Estimates, from a fitted model

# ML-estimated band gap [electron-volts]; ML-estimated bulk modulus [GPa]; ML-estimated thermal conductivity k [W/(m K)]
Cs₆Ho₂₁Te₃₃.₇Se₀.₃Cl is 1.2 29 0.82
BaAg₀.₂Li₀.₈P is 1.4 41 1.36
Ag₂CdGeS₀.₇Se₃.₃ (Pmn2₁) is 1.6 49 0.385
Gd2Co2.98Mg0.02Si3O12 is 3.9 130 2.58
KGd(MoSe₄)₂ is 1.3 23 1.18
Zr₂Ag₄Ge₃O₁₂ is 3.0 100 1.36
VTlS₂ is 0.72 51 1.30
Ag₈GeO₆ is 1.5 80 0.96